Estimated by a model fitted to DFT

Task: estimate the surrogate HSE06 result for interstitial Cu with Ga occupying one Zr site as its nearest neighbour in m-ZrO2 (remark: shallow levels aren't counted).
Answer: -2/-3 thermodynamic level (from VBM) 5.19 eV

Task: estimate the estimated HSE06 result for a Li interstitial beside Re in place of one Be atom in wurtzite BeO (space group P63mc).
Answer: pair binding energy at total charge +1 0.43 eV

Q: What does surrogate HSE06 give for F substituting for N immediately neighbouring Mg on the B sublattice in h-BN (space group P63/mmc)?
A: The binding energy (positive if they attract) (F_N(0) + Mg_B(-1) → F_N–Mg_B(-1)) is 2.71 eV.

Task: estimate the estimated HSE06 result for Ti on Ga's site next to interstitial Mn in 3C-GaP (remark: shallow levels aren't counted).
Answer: (+1/0) level measured from the valence band maximum 1.13 eV

Task: estimate the ML-estimated HSE06 result for Se occupying one Ge site paired with the Bi_Si substitutional defect at nearest-neighbour distance in zinc-blende SiGe (space group F-43m) (an ordered alloy).
Answer: binding energy of the complex formed via Bi_Si(+1) + Se_Ge(0) + e⁻ → Bi_Si–Se_Ge(0) 1.2 eV

Task: estimate the surrogate HSE06 result for a nearest-neighbor pair of substitutional titanium on the silicon sublattice and a Cd_Si substitution in beta-Si3N4.
Answer: energy released by the reaction Cd_Si(-2) + Ti_Si(-1) → Cd_Si–Ti_Si(-3) -1.03 eV

Q: What does surrogate HSE06 give for one Ni atom in an interstitial position paired with a single Au atom replacing Si at nearest-neighbour distance in diamond cubic Si?
A: The association energy for Au_Si(+1) + Ni_i(0) → Au_Si–Ni_i(+1) is 0.64 eV.

Q: What does ML-estimated HSE06 give for the Cr_i defect as a nearest neighbour of the Br-on-Te substitution in zinc-blende ZnTe?
A: The binding energy (positive if they attract) (Br_Te(+1) + Cr_i(+1) → Br_Te–Cr_i(+2)) is -0.11 eV.

Q: What does surrogate HSE06 give for a Be interstitial paired with a Na atom at an interstitial site in monoclinic HfO2 (remark: shallow levels aren't counted)?
A: The transition level above valence band (+3/+1) is 4.08 eV.

Q: What does surrogate HSE06 give for Mg substituting for Al immediately neighbouring the La-on-Al substitution in wurtzite AlN?
A: The binding energy of the complex formed via La_Al(0) + Mg_Al(-1) → La_Al–Mg_Al(-1) is 0 eV.

Q: What does estimated HSE06 give for a complex of silicon replacing a calcium atom and silicon in place of one fluorine atom in CaF2 (space group Fm-3m)?
A: The binding energy (positive if they attract) (Si_Ca(-2) + Si_F(-2) → Si_Ca–Si_F(-4)) is 1.2 eV.

Task: estimate the ML-predicted HSE06 result for the 1NN complex of C at a site normally held by O with an interstitial Na atom in rhombohedral LaAlO3 (space group R-3c).
Answer: binding energy (positive if they attract) (C_O(-1) + Na_i(+1) → C_O–Na_i(0)) 0.46 eV

Task: estimate the ML-predicted HSE06 result for Ga in place of one Zn atom next to Mg in place of one Zn atom in zinc-blende ZnS (space group F-43m) (remark: shallow levels aren't counted).
Answer: CBM-referenced depth of ε(+1/-1) 0.27 eV

Q: What does ML-predicted HSE06 give for the nearest-neighbour configuration of an extra H atom between lattice sites and one Co atom in an interstitial position in rutile SnO2?
A: The binding energy with the Fermi level at the valence band's top is -0.94 eV.

Q: What does estimated HSE06 give for the Se_N-V_N complex in hexagonal GaN?
A: The fixed-charge binding energy for Se_N(+1) + v_N(0) → Se_N–v_N(+1) is 0.58 eV.

Task: estimate the ML-predicted HSE06 result for a single In interstitial and C occupying one P site on neighbouring sites in zinc-blende InP.
Answer: fixed-charge binding energy (q = 0) 0.87 eV

Q: What does surrogate HSE06 give for the Ba_Zr-Zn_Hf complex in HfZrO4 (space group Pc) (an ordered alloy)?
A: The binding energy (attraction positive) for Ba_Zr(+1) + Zn_Hf(0) → Ba_Zr–Zn_Hf(+1) is 1.68 eV.

Task: estimate the ML-estimated HSE06 result for a complex of a S substitutional on C and a vanadium substitutional on C in 4H-SiC (space group P6_3mc, #186).
Answer: binding energy of the complex (positive = bound) for (S_C–vanadium_C)⁻¹ formed from S_C⁰ + vanadium_C⁻¹ 0.58 eV

Q: What does estimated HSE06 give for an extra, interstitial C atom beside Be substituting for Si in α-quartz SiO2?
A: The binding energy for Be_Si(0) + C_i(+1) → Be_Si–C_i(+1) is 5.51 eV.

Q: What does ML-predicted HSE06 give for a nearest-neighbor pair of a Sn_W substitution and a lanthanum atom occupying a tungsten site in 2H-WSe2 (space group P63/mmc)?
A: The binding energy (positive if they attract) (La_W(-1) + Sn_W(-2) → La_W–Sn_W(-3)) is -0.57 eV.

Task: estimate the ML-predicted HSE06 result for migration of interstitial Mo in AlAs (space group F-43m) (zinc-blende, charge +2).
Answer: migration energy 1.5 eV

Task: estimate the ML-HSE06 result for the 1NN complex of a single Te atom replacing As with Ti on the In sublattice in CuAu-I ordered InGaAs2 (space group P-4m2) (an ordered alloy).
Answer: binding energy of the complex formed via Te_As(+1) + Ti_In(+1) → Te_As–Ti_In(+2) -0.37 eV

Q: What does ML-HSE06 give for substitutional Mg on the Ga sublattice paired with a Cr interstitial in zinc-blende GaAs?
A: The binding energy (positive if they attract) (Mg_Ga(-1) + Cr_i(0) → Mg_Ga–Cr_i(-1)) is 0.2 eV.

Q: What does ML-estimated HSE06 give for H migration by the vacancy mechanism in Ge (space group Fd-3m) (diamond-cubic, on Ge's site, paired with a vacancy of Ge, charge -1)?
A: The migration energy is 1.74 eV.